LiAc3Er10S20 (space group P4/mmm) by ML-r²SCAN => modulus of elasticity in shear 39.0 GPa
Cr4 O1 Se2 Sn1 (space group No. 10) by ML-r2SCAN+rVV10 => modulus of elasticity in shear 33.3 GPa